## O₄Sr₂Ti (No. 62), La_Sr
ML-r²SCAN with HSE06 band edges results
remark: further charges may be stable
transition level above valence band (+1/0): 4.71 eV

## BaN₁₀Si₇ (No. 7), Mn_Si
ML-r²SCAN with HSE06 band edges results
remark: further charges may be stable
transition level above valence band (+1/0): 1.52 eV